Values estimated by a neural network for known or invented materials (not calculations)

We ran ML-r2SCAN+U on Ca4MnSn3Si10O30 [P1] and found that its estimated direct gap Eg^dir is 2.44 eV.
We ran ML-DFT-r2SCAN on TaNi4As8Ir3 [#62] and found that its interband ε2 averaged over 800–2500 nm is 33.8.
We ran ML-DFT-r2SCAN on Sc2ZrRu3 [#164] (remark: probably metallic, and in good metals electrons carry most of the heat) and found that its κL,min is 1.00 W/(m K).
When Nd2Be4Tl2SeS7 [C2] (at 300 K) is calculated with ML-r2SCAN+rVV10, the median free path of the heat carriers is 3.46 nm.